# Estimates from a network trained on simulations for possibly hypothetical materials

formula; space group; theory; result
Fe5Ti3Zn2; R3m; ML-r2SCAN meta-GGA; modulus of the electron spin polarization P(EF) 24 %
PbIn2I8; C2/m; ML-r²SCAN+rVV10; predicted E_gap with SO coupling 1.9 eV
AgAu3Ba3; P-1; ML-r2SCAN meta-GGA; imaginary part of the interband dielectric function at 5 eV 5.1
F6IrLiNa; P-31c; ML-r²SCAN shifted to the HSE06 gap; E_onset (direct absorption, α = 1/μm) 2.3 eV